According to ML-r2SCAN+rVV10 with HSE06 band edges, I41/a BaWO4(101) on R-3m RbSmSe2(0001) (remark: 4f levels left out) has a valence offset (film less substrate) of -3.2 eV.

According to ML-r2SCAN+rVV10 with HSE06 band edges, SrSe(100)/CaMg$_{2}$Sb$_{2}$(10-11) has a valence offset (film less substrate) of -1.7 eV.

According to ML-r2SCAN+rVV10 with HSE06 band edges, B(10-11)/Cu$_{2}$CdSnTe$_{4}$(001) has a valence offset (film less substrate) of 0.0 eV.

At the ML-r2SCAN+rVV10 with HSE06 band edges level, RbErS$_{2}$(10-14)/AgGaSe$_{2}$(110) (remark: 4f levels left out) shows a valence offset (film less substrate) of -0.6 eV.

At the ML-r2SCAN+rVV10 with HSE06 band edges level, CuRhO$_{2}$(10-14)/Ca$_{4}$As$_{2}$O(001) shows a valence offset (film less substrate) of -0.7 eV.

At the ML-r2SCAN+rVV10 with HSE06 band edges level, B(11-20)/Ge$_{4}$As$_{2}$Te$_{7}$(0001) shows a valence offset (film less substrate) of 0.1 eV.

According to ML-r2SCAN+rVV10 with HSE06 band edges, RbCaF$_{3}$(110)/cubic CdS(110) has a valence offset (film less substrate) of -3.7 eV.

At the ML-r2SCAN+rVV10 with HSE06 band edges level, RbF(100)/CoCr$_{2}$O$_{4}$(100) shows a valence offset (film less substrate) of -3.0 eV.

According to ML-r2SCAN+rVV10 with HSE06 band edges, BiCuS$_{2}$(001)/Sr$_{3}$GeO(010) has a valence offset (film less substrate) of -1.3 eV.

At the ML-r2SCAN+rVV10 with HSE06 band edges level, GaSb(100)/Sr$_{3}$Sn$_{2}$O$_{7}$(100) shows a valence offset (film less substrate) of 3.8 eV.

At the ML-r2SCAN+rVV10 with HSE06 band edges level, hexagonal BN(0001)/CuGaSe$_{2}$(110) shows a valence offset (film less substrate) of -1.2 eV.

At the ML-r2SCAN+rVV10 with HSE06 band edges level, Fm-3m LiCl(100) on P4/nmm NdSF(001) (remark: 4f levels left out) shows a valence offset (film less substrate) of -1.6 eV.

At the ML-r2SCAN+rVV10 with HSE06 band edges level, Fm-3m KF(100) on Pbam PbZrO3(001) shows a valence offset (film less substrate) of -3.6 eV.

At the ML-r2SCAN+rVV10 with HSE06 band edges level, SiO$_{2}$(101) [P4$_{1}$2$_{1}$2]/CaZn$_{2}$As$_{2}$(0001) shows a valence offset (film less substrate) of -4.1 eV.

According to ML-r2SCAN+rVV10 with HSE06 band edges, AgYTe$_{2}$(100)/tetragonal BaTiO$_{3}$(100) has a valence offset (film less substrate) of 2.4 eV.

At the ML-r2SCAN+rVV10 with HSE06 band edges level, R-3m Ca2PI(10-14) on 6H SiC(10-10), fit 3 shows a valence offset (film less substrate) of 0.4 eV.